In0.3125Al0.6875N/ZnO on GaN(0001) by ML-HSE06+SOC (remark: this method failed a lab check) -> valence band offset of In0.3125Al0.6875N with respect to ZnO -0.10 eV
lanthanum scandium thorium oxide (La7Sc8ThO24) (Pm) by ML-r²SCAN -> B_0 166 GPa
C10H9Cl2HgP3 (P-1) by ML-r2SCAN+rVV10 -> estimated energy band gap 3.02 eV
bilayer P2Se3 by ML-r2SCAN+rVV10 (remark: this method failed a lab check) -> reversible work of separation per unit interface area 0.267 J m⁻²
Zn3Ga22Ru12Au2 intermetallic (Cmcm) by ML-r2SCAN, quasi-harmonic to first order -> α_V/3 at room temperature (r2SCAN) 10.2 10⁻⁶/K
Li2NdCuOSe2 (Pm) by ML-r2SCAN+rVV10 -> electron effective mass 0.69 m₀
lanthanum molybdenum sulfide (LaMoS3) (R-3), Sb-for-Mo substitution by ML-r2SCAN+rVV10 with HSE06 band edges (remark: further charges may be stable) -> (−/0) defect level above the top of the valence band 1.06 eV
CuMg2AlTe4 (Pc), Sb on Te's site by an ML model of the study of a defect (r2SCAN, against HSE06's band edges) (remark: further charges may be stable) -> formation energy of the defect with the Fermi level at mid-gap, under growth conditions that favour it 0.92 eV
hafnium zirconium tellurium oxide glass (Hf0.67Zr0.21Te0.12O2) by ML-r2SCAN with HSE06's shift (remark: a learned potential made the glass; this method failed a lab check) -> estimated Tauc optical gap 4.51 eV
ScNiCu (I4mm) by ML-r²SCAN -> G 40.2 GPa
scandium vanadium nitride (Sc2VN) (Cmcm) by ML-r²SCAN -> estimated energy band gap 0.00 eV
Ir4Si5(100) deposited on TaAs(101) by ML-r2SCAN+rVV10 (remark: this method failed a lab check) -> work of separation (WoS) 2.88 J m⁻²
Co4AsP3 (P21/m) by ML-r²SCAN -> estimated energy band gap 0.00 eV
AcH2I (P-3m1), Mn-for-Ac substitution by an ML model of the study of a defect (r2SCAN+rVV10, against HSE06's band edges) (remark: further charges may be stable) -> formation energy of the defect with the Fermi level at mid-gap, under growth conditions that favour it 2.20 eV
Sr2MgPd2 intermetallic (Immm), (031)-oriented surface by ML-r²SCAN -> γ_surf 0.71 J m⁻²
GaN/In0.1875Al0.0625Ga0.75N on Al0.25Ga0.75N(0001) by ML-HSE06+SOC (remark: this method failed a lab check) -> conduction band offset of In0.1875Al0.0625Ga0.75N with respect to GaN -0.46 eV
Sn(100) on Ti2N(101) (anti-rutile structure) by ML-r2SCAN+rVV10 (remark: this method failed a lab check) -> interfacial cleavage energy 2.40 J m⁻²
yttrium nickel platinum oxide (Y2NiPtO6) (C2/m), (-111)-oriented surface by ML-r²SCAN -> γ_surf 1.57 J m⁻²
zirconium nitride (Zr5N2) (C2/c) by ML-PBEsol -> ρ(300 K) 115 μΩ·cm
Sr5Ca3Pr2Ni2P2 (R-3m) by ML-r²SCAN -> G 10.7 GPa
Ti2Nb3GaSiC (P1), neutral C-site vacancy, C-rich by ML-r²SCAN -> defect formation energy 2.66 eV
Ti7Sb11Te2Pt10 (F-43m) by ML-r²SCAN -> B_0 121 GPa
PbBiTiOx glass (Pb:Bi:Ti = 52:27:21) by ML-r2SCAN+rVV10 (remark: a learned potential made the glass) -> density (d) 7.64 g/cm^3
gold (Fm-3m), dilute Ba dopant by ML-r²SCAN -> enthalpy of solution from the pure element -0.27 eV
monolayer WSi2N4 in contact with RuO2(110) by ML-r2SCAN+rVV10 -> energy per unit area to separate the interface into unrelaxed slabs 0.41 J m⁻²
ZnGaAg5SnS7 (Pc) by ML-r²SCAN -> electron effective mass 0.177 m₀
Si–Sc0.8Zr0.2O1.37N0.15 interface by ML-r2SCAN with hybrid band edges (remark: a learned potential made the glass; this method failed a lab check) -> conduction band discontinuity (Sc0.8Zr0.2O1.37N0.15 relative to Si) 1.34 eV
Cmcm MgTi2O5(110) on Pnna GeAsSe(001) by ML-r2SCAN+rVV10 with HSE06 band edges -> valence band offset of MgTi2O5 with respect to GeAsSe -1.42 eV
bilayer CaI2 by ML-r2SCAN+rVV10 (remark: this method failed a lab check) -> reversible work of separation per unit interface area 0.163 J m⁻²
Si2Ga (Pnma), Ga_Si–Si_Ga double antisite, charge: 0 by ML-r²SCAN -> defect formation energy E_form of a closely spaced antisite pair 0.27 eV
hexagonal NbN(10-11) deposited on ScAs(100) by ML-r2SCAN+rVV10 (remark: this method failed a lab check) -> work of separation (WoS) 2.57 J m⁻²
calcium lanthanum oxide (Ca2LaO5) (C2/c) by ML-HSE06 -> estimated energy band gap 2.84 eV